Task: estimate the ML-r²SCAN+U and HSE06 result for K2NaCrF6 (P-43m).
Answer: intensity of the strongest IR band 1106 km/mol

Task: estimate the ML-r²SCAN+U result for rhombohedral FeHf₃F₁₅ (#167).
Answer: separation of the two highest valence bands in the VBM spin channel 0.001 eV

Task: estimate the ML-r²SCAN result for tetragonal BaCu₂VAl (#129).
Answer: imaginary part of the interband dielectric function at 3 eV 9.8

Task: estimate the ML-HSE result for monoclinic Sr₂TbSbO₆ (#14).
Answer: R (below E_g) 0.096

Q: What does ML-r²SCAN+U shifted to the HSE06 gap give for trigonal Tl₂KCuF₆ (#147)?
A: The direct absorption onset at α = 10 μm⁻¹ is 2.91 eV.

Q: What does ML-r²SCAN give for tetragonal La₂Si₃PdSb₄ (#115)?
A: The energy of the lowest-lying plasmon is 14.5 eV.

Q: What does ML-r²SCAN give for orthorhombic Ca₂Al₂Zn (#71)?
A: The absorption cross section per particle volume (C_abs/V) for a small sphere immersed in water, 400 to 700 nm is 21.5 μm²/μm³.

Task: estimate the ML-r²SCAN result for ZrB2Si (P4/mmm).
Answer: worst-axis resistivity scaling figure of merit ρ_0 × λ 11.6 ×10⁻¹⁶ Ω m²